Read every value below as a machine-learned estimate of what the stated method would give, not as a calculation or measurement. Some random noise has been added.

Question: For N substituting for Si with an interstitial Zn atom as its nearest neighbour in silicon (remark: all defects neutral), what is the defect-pair binding energy in estimated HSE06? Answer: 2.77 eV.
With estimated HSE06, the total binding energy (energy released on assembling the neutral cluster from isolated neutral defects) for a vacancy with two In and two Si on neighbouring lattice sites in Ge (Fd-3m) is about 2.4 eV.
The defect binding energy (pair and separate parts all uncharged, positive means bound) obtained with estimated HSE06 for a complex of the Au interstitial and the Fe interstitial at nearest-neighbour separation in germanium is 0.9 eV.
In the estimated HSE06 description of Cu substituting for Si and a substitutional Al atom side by side in Si (Fd-3m), the binding energy (separated minus paired, all defects neutral) is about 0.7 eV.
With the estimated HSE06 functional, the complex binding energy (sum of the two neutral formation energies minus that of the neutral pair) for Pt on the Si sublattice as a nearest neighbour of W on the Si sublattice in SiGe (F-43m) works out to about 0.7 eV.
The estimated HSE06 defect-defect binding energy for a pair of adjacent defects in Si (Fd-3m) comprising a single Y atom replacing Si and a single Hf atom replacing Si (remark: all defects neutral) is about 2.7 eV.
Our estimated HSE06 estimate of the binding energy (drop in energy from two distant neutral defects to one neutral pair) for SiGe, ordered as zinc blende (the real alloy is random) containing the Zr interstitial and Y on the Si sublattice as nearest neighbours is 1.88 eV.
The short answer is that the estimated HSE06 interstitial-to-cluster binding energy for an extra C atom between lattice sites added to a dopant-vacancy complex of composition Si4V in Ge (remark: all defects neutral) is 5.1 eV.
Note that the estimated HSE06 binding energy (cost of moving the two defects far apart, all species neutral) for a complex of interstitial Mn and an extra Al atom between lattice sites at nearest-neighbour separation in SiGe is about 1.3 eV.
Checked the estimated HSE06 attachment energy (one extra neutral interstitial joining a neutral cluster, positive if bound) for Si (Fd-3m) containing an interstitial H atom attached to the CV complex and got 3.05 eV.
Estimated HSE06 pairwise binding energy for a defect pair in SiGe (F-43m) with Mn substituting for Ge next to the Sc-on-Ge substitution (remark: all defects neutral): about 0.7 eV.
Estimated HSE06 predicts the total complex binding energy (summed formation energies of the neutral constituents minus that of the neutral cluster) for a vacancy whose nearest neighbours include two P and two C in silicon to be 4.5 eV.
For a complex of interstitial Fe and a single P atom replacing Si at nearest-neighbour separation in silicon, the complex binding energy (sum of the two neutral formation energies minus that of the neutral pair) at the estimated HSE06 level of theory is 0.3 eV.
The estimated HSE06 data give the incremental interstitial binding energy for the complex formed when one S atom in an interstitial position joins the dopant-decorated vacancy As4V in Ge (Fd-3m) (remark: all defects neutral) as 1.1 eV.
For the association energy (energy released on pairing, with all species neutral) for the 1NN complex of substitutional S with substitutional vanadium on the Ge site in germanium, the estimated HSE06 value is 1.38 eV.
For a single C atom replacing Ge next to a single Na atom replacing Ge in SiGe, the binding energy (energy released when two neutral defects form a neutral pair) at the estimated HSE06 level of theory is 0.5 eV.
For a monovacancy in Si after capturing Cu at an interstitial site, the estimated HSE06 pair dissociation energy (energy needed to split the neutral pair into isolated neutral defects) is 3.84 eV.
